Surrogate-model predictions (not calculations).

ML-r2SCAN+U on a learned potential's paths gives interstitial Te diffusion in Y₂Bi₄O₈Te [P4₂/mcm] (ion charge: 2, path: the easiest) an activation energy for migration of 0.50 eV. ML-r2SCAN+rVV10 with HSE06 band edges predicts that monolayer ZrS3 on Pb(110) (remark: this method failed a lab check) has a barrier height Φ_Bn of 0.06 eV. ML-r2SCAN+U predicts that Li₇Mn₈Ag₂F₂₇ [Imma] has a CBM effective mass of 3.2 m₀. ML-r2SCAN meta-GGA predicts that Fe₄₉Co₄₃Ta₈ amorphous alloy (remark: a learned potential made the glass; the modulus is about 15% above a fully relaxed glass's) has a Young modulus of 161 GPa. ML-r2SCAN meta-GGA gives TaMn5Al2B2C5 [P-6m2] a predicted energy gap of 0.00 eV. ML-r2SCAN with HSE06 band edges predicts that YIn₃ on top of AlGaSb₂ (001) (remark: this method failed a lab check) has a barrier height Φ_Bn of 0.19 eV. ML-r2SCAN meta-GGA gives C₁₂H₁₂BN₈O₄PbRe [P1̄] a high-frequency dielectric constant of 2.86. ML-r2SCAN meta-GGA gives the (001) surface of RbMg4Sb3 [P4/mmm] an ionization potential (IP) of 2.69 eV.